ML-r²SCAN+rVV10 gives non-crystalline Si0.5Hf0.28Ti0.22O2 (remark: a learned potential made the glass) a formation energy of -3.23 eV/atom.

ML-r²SCAN+rVV10 predicts that non-crystalline In31Te69 (remark: a learned potential made the glass) has a formation energy of -0.22 eV/atom.

ML-r²SCAN+rVV10 gives non-crystalline Ti0.82B0.18O1.91 (remark: a learned potential made the glass) a formation energy of -3.14 eV/atom.

ML-r²SCAN+rVV10 predicts that non-crystalline C46O9Si45 (2.699 g/cm3) (remark: a learned potential made the glass) has a formation energy of -0.14 eV/atom.

ML-r²SCAN+rVV10 gives amorphous Sb27Ta36Si37 (remark: a learned potential made the glass) a formation energy of 0.00 eV/atom.

ML-DFT (r2SCAN) gives a-B29Ti71 (remark: a learned potential made the glass) a formation energy of -0.26 eV/atom.

ML-r²SCAN+rVV10 gives amorphous Al55Hf39La6 oxide (remark: a learned potential made the glass) a formation energy of -3.48 eV/atom.

ML-r²SCAN+rVV10 predicts that non-crystalline B0.94P0.06O1.56 (remark: a learned potential made the glass) has a formation energy of -2.54 eV/atom.

ML-r²SCAN+rVV10 predicts that non-crystalline SiAlOxNy (Si:Al = 84:16, O:N = 56:44) (remark: a learned potential made the glass) has a formation energy of -2.06 eV/atom.

ML-r²SCAN+rVV10 predicts that non-crystalline Si–N–H (66 at.% Si, 13 at.% N and 21 at.% H, 2.264 g/cm3) (remark: a learned potential made the glass) has a formation energy of -0.04 eV/atom.

ML-r²SCAN+rVV10 gives amorphous Al60Ti16B16Mg8 oxide (remark: a learned potential made the glass) a formation energy of -3.10 eV/atom.

ML-r²SCAN+rVV10 predicts that amorphous Zn32Sn31Al27Zr10 oxide (remark: a learned potential made the glass) has a formation energy of -2.30 eV/atom.

ML-r²SCAN+rVV10 gives non-crystalline HfSrOxNy (Hf:Sr = 57:43, O:N = 50:50) (remark: a learned potential made the glass) a formation energy of -2.47 eV/atom.

ML-r²SCAN+rVV10 gives amorphous Al49Zr32Hf19 oxide (remark: a learned potential made the glass) a formation energy of -3.48 eV/atom.

ML-DFT (r2SCAN) predicts that amorphous Zr67Ni30W3 (remark: a learned potential made the glass) has a formation energy of -0.14 eV/atom.

ML-r²SCAN+rVV10 predicts that amorphous Hf57Ir43 oxynitride with 21% N (remark: a learned potential made the glass) has a formation energy of -2.52 eV/atom.

ML-r²SCAN+rVV10 gives non-crystalline Al0.68La0.32O1.5 (remark: a learned potential made the glass) a formation energy of -3.42 eV/atom.

ML-r²SCAN+rVV10 predicts that non-crystalline Hf0.68Si0.18Zr0.14O2 (remark: a learned potential made the glass) has a formation energy of -3.57 eV/atom.

ML-r²SCAN+rVV10 gives non-crystalline Sb56Se4Si9Te31 (remark: a learned potential made the glass) a formation energy of 0.05 eV/atom.

ML-r²SCAN+rVV10 predicts that amorphous Bi46Si31Ba23 oxide (remark: a learned potential made the glass) has a formation energy of -2.32 eV/atom.

ML-r²SCAN+rVV10 predicts that non-crystalline Ga0.91Ge0.09O1.545 (remark: a learned potential made the glass) has a formation energy of -1.97 eV/atom.

ML-r²SCAN+rVV10 predicts that non-crystalline Y0.42In0.35Sn0.23O1.615 (remark: a learned potential made the glass) has a formation energy of -2.62 eV/atom.

ML-r²SCAN+rVV10 predicts that non-crystalline Sn0.44Al0.38Si0.18O1.81 (remark: a learned potential made the glass) has a formation energy of -2.44 eV/atom.

ML-DFT (r2SCAN) predicts that non-crystalline La13Mg61N26 (remark: a learned potential made the glass) has a formation energy of -0.53 eV/atom.

ML-r²SCAN+rVV10 predicts that non-crystalline As12Sb55Se22Te11 (remark: a learned potential made the glass) has a formation energy of 0.01 eV/atom.

ML-r²SCAN+rVV10 gives amorphous Co82Zr18 oxide (remark: a learned potential made the glass) a formation energy of -2.08 eV/atom.

ML-r²SCAN+rVV10 predicts that non-crystalline Se17Te73Ti10 (remark: a learned potential made the glass) has a formation energy of -0.07 eV/atom.

ML-r²SCAN+rVV10 gives amorphous Ni73Ga18Mg9 oxide (remark: a learned potential made the glass) a formation energy of -1.71 eV/atom.

ML-r²SCAN+rVV10 gives non-crystalline Ga16Ge63S21 (remark: a learned potential made the glass) a formation energy of -0.07 eV/atom.

ML-r²SCAN+rVV10 predicts that non-crystalline Sb13Si45Te42 (remark: a learned potential made the glass) has a formation energy of 0.08 eV/atom.

ML-r²SCAN+rVV10 predicts that amorphous Sb47As10Se19Te24 (remark: a learned potential made the glass) has a formation energy of 0.00 eV/atom.

ML-r²SCAN+rVV10 gives amorphous Sb54Zn36W10 oxide (remark: a learned potential made the glass) a formation energy of -1.64 eV/atom.